Every entry in this file is a machine-learned estimate of what the listed functional would return, not a calculated or measured result. Some random noise has been added.

In estimated HSE06, the total association energy (energy released when the vacancy and all dopants come together, all species neutral) associated with the dopant-decorated vacancy SiSeV in germanium is about 2.45 eV.
Result for an interface holding F at an areal density of 5.2 nm^-2 between Ag(111) and Ta-ended TaB2(0001) (aluminium diboride structure) (remark: not checked against measurements), estimated r2SCAN level, relaxed work of separation (impurity left on the energetically preferred surface): 1.03 J/m².
For interstitial Mo adjacent to Cl substituting for C in SiC (P63mc) (remark: all defects neutral), the defect-pair binding energy at the estimated HSE06 level of theory is about 2.3 eV.
Checked the estimated HSE06 pair dissociation energy (energy needed to split the neutral pair into isolated neutral defects) for the nearest-neighbour configuration of substitutional C on the O site and As substituting for La in La2O3 and got 4.60 eV.
If you need the interstitial trapping energy (energy before capture minus energy after, neutral charge states throughout) for interstitial Na added to a cluster of one Bi substituted next to a vacancy in Si (Fd-3m), estimated HSE06 gives about 1.8 eV.
The estimated HSE06 data give the binding energy (separated minus paired, all defects neutral) for a complex of F occupying one S site and a single Cl atom replacing S at nearest-neighbour separation in bulk 2H-WS2 as 0.8 eV.
Modelling Ga2O3(100) (β-gallia structure) covered first with 1/3 ML of B and then with Cu(111) (remark: this method failed a lab check: a work of adhesion's change between two substrates) with estimated r2SCAN+rVV10, one finds that the relaxed work of separation is 1.31 J/m2.
The estimated HSE06 number for the defect-defect binding energy of a single Fe interstitial and a substitutional Na atom on neighbouring sites in Si (remark: all defects neutral) is about 2.3 eV.
For SiGe, ordered as zinc blende (the real alloy is random) containing Sc at an interstitial site and interstitial Zr as nearest neighbours, the binding energy (drop in energy from two distant neutral defects to one neutral pair) at the estimated HSE06 level of theory is 1.23 eV.
Property: pairwise binding energy; system: the 1NN complex of the V_O defect with Ru substituting for Ti in TiO2 (I41/amd) (remark: all defects neutral); estimated HSE06 value: 2.4 eV.
